Ge16GaC14N [P1] | ML-r2SCAN | compression modulus: 171 GPa
Ca-Zn-Al compound Ca2Zn3Al5 [Ibam] | ML-r2SCAN | compression modulus: 66 GPa
Ca-Zn-Ag-Au compound Ca3Zn5Ag6Au2 [P-62m] | ML-r2SCAN | compression modulus: 72 GPa
Sc2RhIr [Fm-3m] | ML-r2SCAN | compression modulus: 168 GPa
zinc manganese oxide [I4_1/a] | ML-r²SCAN+U | compression modulus: 168 GPa
V2Sb6Te3Mo3S3 [P4/mmm] | ML-r2SCAN | compression modulus: 63 GPa
La2MgGa [Fm-3m] | ML-r2SCAN | compression modulus: 44.2 GPa
Re2N (rhenium nitride) [P6_3/mmc] | ML-r2SCAN | compression modulus: 367 GPa
Hf6Zn3Fe3Ag2Pt6 [P4mm] | ML-PBEsol | compression modulus: 180 GPa
Sr2BiGaSe5 (strontium bismuth gallium selenide) [Cmc2_1] | ML-r²SCAN+rVV10 | compression modulus: 44.2 GPa
C17H16O4S [Cc] | ML-r²SCAN+rVV10 | compression modulus: 11.9 GPa
Gd-Cr compound Gd5Cr2 [C2/c] | ML-r2SCAN | compression modulus: 41.6 GPa
LaTi6CdNi28Sb3 [Pmma] | ML-r2SCAN | compression modulus: 169 GPa
Co4Ga3Ge (cobalt gallium germanide) [Im-3m] | ML-r2SCAN | compression modulus: 190 GPa
CaLaPrAuS4 [Pm] | ML-r²SCAN+rVV10 | compression modulus: 67 GPa
Mg(NH3)2Br2 [Pnma] | ML-r²SCAN+rVV10 | compression modulus: 19.7 GPa